Please note that all values here are machine-learned estimates of the indicated method's results, not actual calculations or measurements. Some random noise has been added.

Property: neutral-pair binding energy (positive when the pair is more stable than its separate neutral parts); system: a defect pair in C with Pt occupying one C site next to one O atom in an interstitial position; surrogate HSE06 value: about 2.3 eV.
Next is Si (Fd-3m) containing La occupying one Si site and substitutional Fe as nearest neighbours, where surrogate HSE06 puts the binding energy (cost of moving the two defects far apart, all species neutral) at about 2.4 eV.
Property: binding energy (drop in energy from two distant neutral defects to one neutral pair); system: the 1NN complex of the Nb_Al substitutional defect with a single Si atom replacing N in wurtzite AlN; surrogate HSE06 value: about 4.2 eV.
The relaxed work of separation (impurity left on the energetically preferred surface) that surrogate r2SCAN+rVV10 assigns to Au(111)/rock salt-type NbC(110) with 11.1 atoms of O per square nanometre between film and substrate (remark: this method has passed no lab check, and failed one on pairs that react) is 0.2 J/m2.
